Crystal & Functional & Interface dipole [eV] \\
\hline
TmMg(100) (Pm$\bar{3}$m)/SrHfO$_{3}$(010) (Pnma) junction & ML-r2SCAN+rVV10 & 1.29 \\
MoSe$_{2}$(0001) (P6$_{3}$/mmc)/Ca$_{3}$WO$_{6}$(10$\bar{1}$) (P2$_{1}$/c) junction & ML-r2SCAN+rVV10 & 0.13 \\
Ca(100) (Fm$\bar{3}$m)/WSe$_{2}$(0001) (P6$_{3}$/mmc) junction & ML-r2SCAN+rVV10 & -1.26 \\
BaTiF$_{6}$(11$\bar{2}$0) (R$\bar{3}$m)/CuInS$_{2}$(103) (I$\bar{4}$2d) junction & ML-r2SCAN+rVV10 & -0.61 \\
InSe(0001) (R3m)/La$_{2}$O$_{3}$(0001) (P$\bar{3}$m1) junction & ML-r2SCAN+rVV10 & -0.06 \\
CaGe$_{2}$O$_{5}$(100) (P$\bar{1}$)/SrNiF$_{6}$(10$\bar{1}$0) (R$\bar{3}$m) junction & ML-r2SCAN+rVV10 & -0.37 \\
Nd$_{2}$S$_{3}$(100) (Pnma)/BaHfN$_{2}$(001) (P4/nmm) junction, lattice match 2 & ML-r2SCAN+rVV10 & 2.18 \\
P63/mmc Er(0001) on Pmn21 Ag3PS4(010) & ML-r2SCAN+rVV10 & -1.58 \\
PrCd(110) (Pm$\bar{3}$m)/MgCN$_{2}$(01$\bar{1}$2) (R$\bar{3}$m) junction & ML-r2SCAN+rVV10 & 0.86 \\
Bi$_{4}$Si$_{3}$O$_{12}$(100) (I$\bar{4}$3d)/NiFe$_{2}$O$_{4}$(100) (Imma) [spinel (110)] junction & ML-r2SCAN+rVV10 & -0.12 \\
Mg(0001) (P6$_{3}$/mmc)/HfGeTe$_{4}$(010) (Cmc2$_{1}$) junction & ML-r2SCAN+rVV10 & -0.48 \\
ZrAl$_{3}$(101) (I4/mmm)/GdGaO$_{3}$(001) (Pnma) junction & ML-r2SCAN+rVV10 & 0.93 \\
MoS$_{2}$(0001) (P6$_{3}$/mmc)/B$_{4}$C(010) (Cm) junction & ML-r2SCAN+rVV10 & 0.46 \\
Fm-3m AgBr(100) on Pnma CuSbS2(001) & ML-r2SCAN+rVV10 & 0.42 \\
NdMg$_{2}$(100) (Fd$\bar{3}$m)/ZrO$_{2}$(111) (Fm$\bar{3}$m) junction & ML-r2SCAN+rVV10 & -0.13 \\
Co$_{2}$MnSi(111) (Fm$\bar{3}$m)/CdF$_{2}$(111) (Fm$\bar{3}$m) junction & ML-r2SCAN+rVV10 & -0.61 \\
SrTe(100) (Fm$\bar{3}$m)/InN(10$\bar{1}$0) (P6$_{3}$mc) junction & ML-r2SCAN+rVV10 & -0.79 \\
BaPdS$_{2}$(110) (Cmcm)/LaOCl(001) (P4/nmm) junction & ML-r2SCAN+rVV10 & -0.34 \\
Cu$_{2}$HgSiS$_{4}$(010) (Pmn2$_{1}$)/SrHfO$_{3}$(010) (Pnma) junction & ML-r2SCAN+rVV10 & 0.47 \\
MoP(10$\bar{1}$0) (P$\bar{6}$m2)/Cu$_{3}$VS$_{4}$(110) (P$\bar{4}$3m) junction & ML-r2SCAN+rVV10 & 0.84 \\
LaZn$_{5}$(0001) (P6/mmm)/InSe(0001) (R3m) junction & ML-r2SCAN+rVV10 & -0.71 \\
SrZnF$_{4}$(101) (I4$_{1}$/a)/BiVO$_{4}$(010) (C2/c) junction & ML-r2SCAN+rVV10 & -0.60 \\
P21/c Bi2O3(10-1) on Fm-3m HgTe(100) & ML-r2SCAN+rVV10 & -0.80 \\
Fm-3m Cs2TeBr6(100) on Fm-3m AgBr(110) & ML-r2SCAN+rVV10 & -1.60 \\
Al(110) (Fm$\bar{3}$m)/MgSiAs$_{2}$(100) (I$\bar{4}$2d) junction & ML-r2SCAN+rVV10 & -0.39 \\
Pmmn Cu3Al(021) on P63/mmc WSe2(0001) & ML-r2SCAN+rVV10 & 0.54 \\
SnF$_{4}$(001) (I4/mmm)/ScAlN$_{2}$(110) (Pmc2$_{1}$) [wurtzite (10-10)] junction & ML-r2SCAN+rVV10 & 2.66 \\
MoP(0001) (P$\bar{6}$m2)/Ba$_{3}$In$_{2}$O$_{6}$(001) (I4/mmm) junction & ML-r2SCAN+rVV10 & 1.71 \\
TiIr$_{3}$(100) (Pm$\bar{3}$m)/BaSnO$_{3}$(100) (Pm$\bar{3}$m) junction & ML-r2SCAN+rVV10 & 1.19 \\
SrCN$_{2}$(01$\bar{1}$2) (R$\bar{3}$m)/Si(110) (Fd$\bar{3}$m) junction, lattice match 4 & ML-r2SCAN+rVV10 & -3.14 \\
Pnma BeAl2O4(010) on P21/m ZrS3(001) & ML-r2SCAN+rVV10 & 0.50 \\
AgCd$_{2}$GaS$_{4}$(100) (Pmn2$_{1}$)/Nb$_{2}$O$_{5}$(100) (C2/c) junction & ML-r2SCAN+rVV10 & 0.23 \\